Estimates for ideal, clean interfaces

## Pbcn V2C(111) on P42/mmc PtS(110)
ML-predicted r²SCAN+rVV10 results
remark: this method failed a lab check: work of separation
ideal work of separation (W_sep): 3.83 J/m2

## SrCaGe (001)/ZnO2H2 (010) junction
ML-predicted r²SCAN+rVV10 results
ideal work of separation (W_sep): 1.93 J/m2

## Immm CsO(010) on Cc Cu2GeS3(010)
ML-predicted r²SCAN+rVV10 results
ideal work of separation (W_sep): 0.56 J/m2

## Mg (10-11)/AgAlSe2 (101) junction
ML-predicted r²SCAN+rVV10 results
remark: this method failed a lab check: work of separation
ideal work of separation (W_sep): 1.17 J/m2